Nb2CrAg6F19 [R3] by ML-r2SCAN -> enthalpy of formation -2.40 eV/atom
BaLa3Ga13Cu5Ni3 [#10] by ML-r2SCAN -> enthalpy of formation -0.46 eV/atom